Formula, Space group, Functional, G-modulus [GPa]
lithium lanthanum iodide (Li4LaI2), P42/mnm, ML-r²SCAN, 11.2
ruthenium iridium gallium germanide (RuIr3GaGe3), R3, ML-r²SCAN+rVV10, 73
BaVO(AsO4), P42/nmc, ML-r²SCAN+U, 39.3
Sc8SbSe4S3, R-3m, ML-r²SCAN, 51
Si4C2ON2, Pnma, ML-r²SCAN, 114
La2Y3Mn2F9, P2/m, ML-r²SCAN+U, 28.3
aluminum germanide (AlGe), P213, ML-r²SCAN, 32.3
NiPt5 intermetallic, P-3m1, ML-r²SCAN, 76